Surrogate-model predictions

Na(110) on Ti-ended TiB2(0001) (aluminium diboride structure) by surrogate r²SCAN+rVV10 (remark: this method has passed no lab check, and failed one on pairs that react) → interfacial work of separation 1.61 J/m^2
film of Pt₃Ge(112) on K(110) by surrogate r²SCAN+rVV10 → interfacial work of separation 1.72 J/m^2
Pm-3m SmRh(110) on P-3m1 SrZn2As2(10-11) by surrogate r²SCAN+rVV10 (remark: this method failed a lab check: work of separation) → interfacial work of separation 1.47 J/m^2
film of Ti₅Si₃(101̄1) on BaZnO₂(101̄0) by surrogate r²SCAN+rVV10 (remark: this method failed a lab check: work of separation) → interfacial work of separation 3.06 J/m^2
Fm-3m Ir2P(110) on Fm-3m Cu(100) by surrogate r²SCAN+rVV10 → interfacial work of separation 3.27 J/m^2
film of PtSn(101̄0) on rhombohedral BaTiO₃(112̄0) by surrogate r²SCAN+rVV10 (remark: this method failed a lab check: work of separation) → interfacial work of separation 1.05 J/m^2
film of LaCuOS(001) on CuGaSe₂(110) by surrogate r²SCAN+rVV10 → interfacial work of separation 0.88 J/m^2
film of InF₃(011̄2) on K₃Sb(0001) by surrogate r²SCAN+rVV10 → interfacial work of separation 0.99 J/m^2
film of NdZn(110) on HfS₃(001) by surrogate r²SCAN+rVV10 (remark: this method failed a lab check: work of separation) → interfacial work of separation 2.02 J/m^2
Fm-3m PtIn2(111) on R-3m NaErS2(10-14) by surrogate r²SCAN+rVV10 (remark: this method failed a lab check: work of separation) → interfacial work of separation 0.74 J/m^2
I4/mmm WSi2(110) on R-3m KErS2(10-14) by surrogate r²SCAN+rVV10 (remark: this method failed a lab check: work of separation) → interfacial work of separation 1.06 J/m^2
film of Pt₃Te₄(0001) on CuAl(001) by surrogate r²SCAN+rVV10 → interfacial work of separation 1.19 J/m^2